According to ML-DFT-r2SCAN, ZrNbSb$_{2}$Si$_{4}$ (P4mm) has an imaginary dielectric function ε$_{2}$ (interband only) at 1.25 eV of 19.7. At the ML-DFT-r2SCAN level, Pd$_{5}$InGa$_{4}$ (P4/mmm) shows a hydrostatic bulk modulus of 153 GPa. According to ML-r2SCAN+U and PBEsol+U, CuBe$_{2}$CoO$_{4}$ (I-4) has a max. polar LO freq. of 859 1/cm. According to ML-r2SCAN+rVV10, Sr$_{2}$AuZn (Fm-3m) has an E$_{form}$ (SOC) of -0.47 eV/atom.